Values estimated by a neural network for real and hypothetical materials (not calculations)

Within ML-r2SCAN+rVV10 with HSE06 band edges, monolayer MoSe2 on TiS2 (remark: this method failed a lab check) is found to have a Schottky barrier Φn of 1.7 eV.

Within ML-r2SCAN+rVV10 with HSE06 band edges, 1L ZrNCl contacted by As(0001) (remark: this method failed a lab check) is found to have a Schottky barrier Φn of 0.2 eV.

1L PdSe2 contacted by Ta(100) was studied in ML-r2SCAN+rVV10 with HSE06 band edges (remark: this method failed a lab check), where its Schottky barrier Φn equals 1.3 eV.

Within ML-r2SCAN+rVV10 with HSE06 band edges, 1L SnS contacted by Zn(0001) (remark: this method failed a lab check) is found to have a Schottky barrier Φn of 0.9 eV.

Within ML-r2SCAN+rVV10 with HSE06 band edges, 1L WSi2N4 contacted by NiSi2(111) (remark: this method failed a lab check) is found to have a Schottky barrier Φn of 1.5 eV.

1L MoS2 contacted by Mo(111) was studied in ML-r2SCAN+rVV10 with HSE06 band edges (remark: this method failed a lab check), where its Schottky barrier Φn equals 0.7 eV.

Within ML-r2SCAN+rVV10 with HSE06 band edges, monolayer InSe on Re(10-10) (remark: this method failed a lab check) is found to have a Schottky barrier Φn of 1.0 eV.

monolayer MoSi2N4 on HfN(100) was studied in ML-r2SCAN+rVV10 with HSE06 band edges (remark: this method failed a lab check), where its Schottky barrier Φn equals -0.1 eV.